Estimated by a model fitted to DFT

Formula & Symmetry & Case & Method & Remark & Result \\
\hline
AlN & - & defect pair of substitutional As on the N site and substitutional Cl on the N site & ML-predicted HSE06 hybrid DFT & - & E$_{bind}$ (isolated defects minus complex) for (As$_{\mathrm{N}}$-Cl$_{\mathrm{N}}$)$^{•••}$ from As$_{\mathrm{N}}^{•}$ + Cl$_{\mathrm{N}}^{••}$ -0.7 eV \\
ZrO2 & P42/nmc & Y migration by the interstitial mechanism, tetragonal, charge +1 & ML-estimated HSE06 hybrid DFT & - & migration barrier 1.85 eV \\
β-Si$_{3}$N$_{4}$ & P6$_{3}$/m & defect pair of substitutional B on the Si site and C at an interstitial site & estimated HSE06 hybrid DFT & shallow levels aren't counted & (+/0) level's depth below the conduction band minimum 3.54 eV \\
GaSb & - & diffusion of interstitial Pd, neutral & ML-estimated HSE06 hybrid DFT & - & migration barrier 0.32 eV \\
ZnO & - & defect pair of substitutional Li on the Zn site and N at an interstitial site & estimated HSE06 hybrid DFT & - & E$_{bind}$ (isolated defects minus complex) for (Li$_{\mathrm{Zn}}$-N$_{\mathrm{i}}$)$^{×}$ from Li$_{\mathrm{Zn}}$′ + N$_{\mathrm{i}}^{•}$ 1.3 eV \\
C & Fd-3m & defect pair of a substitutional Be dopant and a substitutional Cl dopant & ML-HSE06 hybrid DFT & - & E$_{bind}$ (isolated defects minus complex) for E$_{F}$ = E$_{v}$ + E$_{g}$/2 5.32 eV \\
GaAs & - & defect pair of substitutional Se on the As site and substitutional W on the Ga site & surrogate HSE06 hybrid DFT & shallow levels aren't counted & (+/0) level relative to the valence band maximum 0.88 eV \\
GaN & - & defect pair of Cl at an interstitial site and H at an interstitial site & ML-estimated HSE06 hybrid DFT & - & E$_{bind}$ (isolated defects minus complex) for (Cl$_{\mathrm{i}}$-H$_{\mathrm{i}}$)$^{••}$ from Cl$_{\mathrm{i}}^{•}$ + H$_{\mathrm{i}}^{•}$ 0.06 eV \\